formula; symmetry; system; theory; migration barrier [eV]
Nd₂O(PbN₂)₂; C2/c; oxygen vacancy diffusion, ion charge: -2, path: the easiest; ML-HSE06 on a learned potential's paths; 1.44
Zn4As4S7O7; C2/c; Zn migration by the vacancy mechanism, charge: 2, path: the easiest; ML-r2SCAN on a learned potential's paths; 0.89
Zr₂C; P3̄1m; zirconium vacancy diffusion, path: the easiest; ML-r2SCAN on a learned potential's paths; 2.20
Cr₂ZrO₈; Pmn2₁; zirconium vacancy diffusion, ion charge: 2, path: the easiest; ML-r2SCAN on a learned potential's paths; 2.19
Li₃USn₂S₆; C2/m; tin vacancy diffusion, ion charge: 2, path: the easiest; ML-HSE06 on a learned potential's paths; 1.09
Mg₂SiO₄; Pnma; magnesium vacancy diffusion, ion charge: 2, path: the easiest; ML-HSE06 on a learned potential's paths; 0.79
Sc₂S₃; R3̄m; Scᵢ diffusion, ion charge: 3, path: the easiest; ML-HSE06 on a learned potential's paths; 1.92
SrLaScSiO₆; F4̄3m; Siᵢ diffusion, ion charge: -1, path: the easiest; ML-r2SCAN on a learned potential's paths; 1.20
CoS; P4₂/m; Coᵢ diffusion, ion charge: 2, path: the easiest; ML-r2SCAN on a learned potential's paths; 0.64
ordered HgTe₀.₂₅Se₀.₇₅; P4̄3m; Seᵢ diffusion, path: the easiest; ML-r2SCAN+rVV10 on a learned potential's paths; 0.24
Mg3CdO4; Cm; Mg migration by the interstitial mechanism, charge: 2, path: the easiest; ML-HSE06 on a learned potential's paths; 0.88
Zn₄InAlO₇; P6₃/mmc; Znᵢ diffusion, ion charge: 2, path: the easiest; ML-HSE06 on a learned potential's paths; 0.81
Ti₅Fe₃; P4/mmm; Tiᵢ diffusion, path: the easiest; ML-r2SCAN on a learned potential's paths; 0.44
LuScSe₄; Fmm2; selenium vacancy diffusion, path: the easiest; ML-r2SCAN+rVV10 on a learned potential's paths; 0.93
CdBeSe₂; I4̄2d; cadmium vacancy diffusion, ion charge: 2, path: the easiest; ML-HSE06 on a learned potential's paths; 0.80
B2PO5; C2/c; B migration by the vacancy mechanism, charge: 3, path: the easiest; ML-r2SCAN+U on a learned potential's paths; 1.74
HoCo₂Al₉; P6/mmm; holmium vacancy diffusion, path: the easiest; ML-r2SCAN on a learned potential's paths; 2.25
MgIrO₃; Cmcm; Mgᵢ diffusion, path: the easiest; ML-r2SCAN on a learned potential's paths; 0.77
Sn; R3̄m; Snᵢ diffusion, path: the easiest; ML-r2SCAN+rVV10 on a learned potential's paths; 0.08
BaCu₂S₂; I4₁/amd; copper vacancy diffusion, ion charge: 1, path: the easiest; ML-r2SCAN on a learned potential's paths; 0.80
Sc2PCl; P63/mmc; Cl migration by the interstitial mechanism, path: the easiest; ML-r2SCAN on a learned potential's paths; 1.17
Ca₃Zn₂Ga₆Sn₂O₁₈; Cm; Znᵢ diffusion, ion charge: 2, path: the easiest; ML-r2SCAN on a learned potential's paths; 0.60
Fe₃SiC; Pm3̄m; carbon vacancy diffusion, path: the easiest; ML-r2SCAN on a learned potential's paths; 2.83
Pb₂MnO₄; I4₁/acd; Pbᵢ diffusion, ion charge: 2, path: the easiest; ML-HSE06 on a learned potential's paths; 0.29
Mg₁₂HfV₄O₁₈; P2/m; hafnium vacancy diffusion, ion charge: 2, path: the easiest; ML-HSE06 on a learned potential's paths; 2.89
Al18CrP3N16; C2; Al migration by the vacancy mechanism, charge: 3, path: the easiest; ML-HSE06 on a learned potential's paths; 2.05
Sr₃Sn₂O₇; I4/mmm; oxygen vacancy diffusion, ion charge: -2, path: the easiest; ML-r2SCAN on a learned potential's paths; 0.58
Ba₂ZnN₂; Ibam; zinc vacancy diffusion, ion charge: 2, path: the easiest; ML-r2SCAN+rVV10 on a learned potential's paths; 1.41
Ba₂MgUO₆; Fm3̄m; Mgᵢ diffusion, ion charge: 2, path: the easiest; ML-r2SCAN on a learned potential's paths; 0.65
Pb4ZrTi3O12; I4mm; Pb migration by the interstitial mechanism, charge: 2, path: the easiest; ML-r2SCAN on a learned potential's paths; 0.10
ordered GeSe₀.₅S₀.₅; Pmc2₁; Geᵢ diffusion, ion charge: 2, path: the easiest; ML-r2SCAN on a learned potential's paths; 0.34
Cs13Ga3FeCu3Te14; I4/mcm; Cs migration by the vacancy mechanism, charge: 1, path: the easiest; ML-r2SCAN+rVV10 on a learned potential's paths; 0.49